Estimates, from a fitted model

# ML-estimated lattice constant c [Å]; ML-estimated thermal conductivity [W/(m K)]; ML-estimated highest phonon frequency [cm⁻¹]; ML-estimated bulk modulus [GPa]
La0.75Sr0.25Fe0.9Ni0.1O3 (R-3c), 17.49, 3.51, 680, 160
Sb$_{1.88}$Al$_{0.12}$Te$_3$ (R$\bar{3}$m), 36.79, 0.96, 190, 35
SrNb$_2$Ca$_3$O$_9$ (P6$_3$/m), 11.19, 2.30, 820, 110
GdPt9In2 (P4/mbm), 8.78, 14.7, 220, 200
ScH$_3$C$_2$O$_5$ (I$\bar{4}$2d), 8.22, 2.62, 2900, 26
Yb(PIr)$_2$ (P3$_2$21), 7.08, 5.01, 470, 170
Na2Ni18Ge17 (P31m), 6.34, 16.9, 330, 130
Mn$_{2.56}$I$_{0.44}$Ge (P6$_3$/mmc), 6.56, 4.27, 280, 56
Ba$_2$ZnO$_2$F$_2$ (I4/mmm), 15.43, 1.73, 470, 77
Eu$_2$BaO$_4$ (I4/mmm), 11.64, 2.75, 510, 110
Ba$_{1.92}$Ca$_{0.08}$Cr$_3$As$_2$O$_2$ (I4/mmm), 19.64, 2.64, 450, 71
Co$_2$NiC (P6$_3$/mmc), 6.78, 21.7, 660, 230
CaMn(NO3)2 (R-3), 14.94, 2.25, 1400, 51
Sr$_3$CrFeO$_7$ (I4/mmm), 17.00, 2.07, 730, 130
BaMnN$_2$O$_8$ (P4$_3$2$_1$2), 12.12, 1.64, 1300, 42
GaIO (P4/nmm), 8.27, 3.62, 730, 30